ML-HSE06 predicts that GaOs4P12 (space group Im-3) has an estimated energy band gap of 0.0 eV.
ML-HSE06 predicts that MgIn2SnO6 (space group R3) has an estimated energy band gap of 3.5 eV.
ML-HSE06 predicts that EuLuF6 (space group R-3) has an estimated energy band gap of 5.0 eV.
ML-HSE06 gives LiMn6Ti8O24 (space group Pmmm) an estimated energy band gap of 1.5 eV.
ML-HSE06 gives Sc2ZrN2S2 (space group I4/mmm) an estimated energy band gap of 1.4 eV.
ML-HSE06 predicts that Ba3H5Cl (space group Cmcm) has an estimated energy band gap of 3.3 eV.
ML-HSE06 predicts that SrAg8Al4 (space group I4/mmm) has an estimated energy band gap of 0.0 eV.
ML-HSE06 gives Cr2Zn3 (space group P4_132) an estimated energy band gap of 0.0 eV.
ML-HSE06 gives HfOS (space group P4/nmm) an estimated energy band gap of 1.8 eV.
ML-HSE06 predicts that LiTlZn14S16 (space group P3m1) has an estimated energy band gap of 1.9 eV.
ML-HSE06 predicts that Li4YSbO7 (space group Pmn21) has an estimated energy band gap of 4.5 eV.
ML-HSE06 predicts that Na2YbSnO4 (space group Imm2) has an estimated energy band gap of 0.1 eV.
ML-GW (G₀W₀@r2SCAN) predicts that NaCuPO4 (space group P212121) has an estimated energy band gap of 3.6 eV.
ML-GW (G₀W₀@r2SCAN) gives BaSr3(O2)4 (space group P2/c) an estimated energy band gap of 5.7 eV.
ML-HSE06+D3 predicts that LiAgAl2S4 (space group I-4) has an estimated energy band gap of 4.0 eV.
ML-HSE06 gives CrIrF6 (space group P-31c) an estimated energy band gap of 3.5 eV.